Estimates, from a fitted model

For each compound: ML-estimated E_g [eV]; ML-estimated highest phonon frequency [cm⁻¹]; ML-estimated Debye temperature [kelvin]
monoclinic Nd2SCl4 (C2/c, no. 15) = 4.29 310 240
Cu0.665Ga0.635Ge0.3492Se0.0108S2 = 2.28 420 322
MnO4C2 = 4.26 1700 444
Ta2CoS5 = 0.44 420 271
Sr2AlBrO3 = 5.32 690 394
Zr0.25GaS0.75 = 1.24 320 291
Rb3Au2Cl9 = 2.12 340 136
Fe0.7Ga1.3O3 = 2.55 750 585
Cu2Zn1.3Sn0.7S1.68Se2.32 = 1.29 330 267
FeCO0.75S2.25 = 2.41 1300 281
Rb6Na2SrSiS7 = 3.24 480 207
CsZn2N3O7 = 3.42 1400 250
BaCrFSe = 1.49 300 259
EuSbMo2O9 = 2.62 950 319
Be3As2Rb4O10 = 5.40 1000 342
BaGa2GeS0.06Se5.94 = 2.36 330 212